Machine-learned estimates follow: all values approximate what the named method would give, and none is a calculation or measurement. Some random noise has been added.

System: an extra F atom between lattice sites held at the vacancy-centred SeV cluster in Si (remark: all defects neutral); functional: surrogate HSE06; incremental interstitial binding energy: 2.8 eV.
Estimated neutral complex binding energy for Al substituting for Ge and Mn on the Ge sublattice in adjacent positions in the SiGe lattice (surrogate HSE06): 0.29 eV.
We consider interstitial Ni attached to a vacancy with two Be on neighbouring lattice sites in germanium, for which the surrogate HSE06 interstitial detachment energy (cost of moving the added interstitial far from the cluster, all species neutral) is about 2.21 eV.
We report the surrogate HSE06 neutral complex binding energy for Na at a site normally held by Si paired with substitutional In on the Si site at nearest-neighbour distance in SiGe, ordered as zinc blende (the real alloy is random) as 0.7 eV.
We consider a vacant site bordered by three Zn and one N in substitutional positions in germanium (remark: all defects neutral), for which the surrogate HSE06 total cluster binding energy is about 4.0 eV.
With exchange and correlation described by surrogate HSE06, the defect-defect binding energy for the nearest-neighbour configuration of the W_i defect and substitutional Ta in silicon (remark: all defects neutral) is about 1.65 eV.
Question: For the P3AsV complex in silicon (remark: all defects neutral), what is the overall binding energy in surrogate HSE06? Answer: about 6.87 eV.
For the Pd_Ge substitutional defect and substitutional Zr on the Ge site on neighbouring sites in SiGe, surrogate HSE06 gives the complex binding energy (sum of the two neutral formation energies minus that of the neutral pair) as about 0.67 eV.
Using surrogate HSE06, we find that the vacancy-dopant cluster binding energy (amount by which the neutral cluster lies below all its isolated neutral parts) for a cluster of one As and three S substituted next to a vacancy in Ge (Fd-3m) is 8.0 eV.
The surrogate HSE06 result for the trap binding energy (last interstitial only, all species neutral, positive if trapped) of interstitial Cu bound to a vacancy decorated with three Zn on adjacent substitutional sites in Si is about 2.3 eV.
Checked the surrogate HSE06 defect binding energy (pair and separate parts all uncharged, positive means bound) for SiGe, ordered as zinc blende (the real alloy is random) with a single Cu atom replacing Si sitting right next to Be substituting for Si and got 0.44 eV.
Within the surrogate HSE06 approximation, the defect-pair binding energy (all species neutral, positive for attraction) for the Na-on-Si substitution and the Pd-on-Ge substitution in adjacent positions in the SiGe lattice takes the value about 1.8 eV.
The surrogate HSE06 pair binding energy (energy of the isolated neutral defects minus that of the neutral pair) for a defect pair in SiGe (F-43m) with Sb substituting for Si next to the Co-on-Si substitution is about 1.22 eV.
What does surrogate HSE06 give for the neutral-pair binding energy of interstitial Zr directly beside a single Br atom replacing Si in SiGe (F-43m)? about 2.3 eV.
This section concerns silicon containing Sc at an interstitial site attached to a complex of one vacancy and one N on adjoining lattice sites, whose interstitial trapping energy (energy before capture minus energy after, neutral charge states throughout) in surrogate HSE06 is 4.1 eV.
Checked the surrogate HSE06 pair binding strength (energy by which the neutral pair lies below its separate neutral constituents) for Ge with substitutional Mn on the Ge site sitting right next to one S atom in an interstitial position and got 1.1 eV.
